# Approximate values from a learned model for possibly hypothetical materials

compound; theory; specific interfacial energy [J m⁻²]
TiSi/CdSe(0001̄); ML-r2SCAN; 0.23
MgAu/6H-SiC(0001); ML-r2SCAN; 1.89
CrSi/ZnO(101̄0); ML-r2SCAN; 1.47
Sc₃Si₅/N-terminated diamond(001); ML-r2SCAN; 1.76
GdSi₂/6H-SiC(0001̄); ML-r2SCAN; 1.53
TaNi₂Ga/Ge(111); ML-r2SCAN; 0.65
PdCoO₂/AlN(0001); ML-r2SCAN; -3.84
ZrAl₃/AlSb(001); ML-r2SCAN; 1.14
HfGa₃/InAlAs₂(110); ML-r2SCAN; 0.94
PdPb₂/AlSb(001); ML-r2SCAN; 0.43
NbRh on AlN(0001); ML-r2SCAN; 1.95
GdSi/ZnSe(001); ML-r2SCAN; -0.98
Ti₂Ga/AlAs(001); ML-r2SCAN; 0.56
Pd₂Ga/AlN(0001̄); ML-r2SCAN; 2.17
ZrAg/Ga₂AsSb(001); ML-r2SCAN; -0.68
HfSn/AlAs(110); ML-r2SCAN; 0.56
Fe₃Ge/CdS(101̄0); ML-r2SCAN; 1.86
Yb₃Ge₅/CdS(0001̄); ML-r2SCAN; -0.87
V₂Ga₅/SiGe(001); ML-r2SCAN; 1.06
VP₄/AlGaAs₂(001); ML-r2SCAN; 1.06
Zr₂Rh/GaN(0001); ML-r2SCAN; -1.30
V₃Si/InAs(001); ML-r2SCAN; 0.80
Co/Si(001), with segregated Pd; ML-r2SCAN; 0.56
Zr/Ga₂AsP(001); ML-r2SCAN; -1.97
Au₃In/H-terminated diamond(111); ML-r2SCAN; -0.64
PdCoO2 on ZnO(10-10); ML-r2SCAN; 0.12
PdH on AlGaN2(10-10); ML-r2SCAN; 0.97
Ti₂N/Cd₂SeTe(110); ML-r2SCAN; 0.80
ZrPt₃/BP(110); ML-r2SCAN; 1.72
NiSi₂/CdSe(101̄0); ML-r2SCAN; 1.03
CuAl2 on Si(110), with segregated Mg; ML-r2SCAN; 0.95
HfB₂/ZnS(110); ML-r2SCAN; 1.17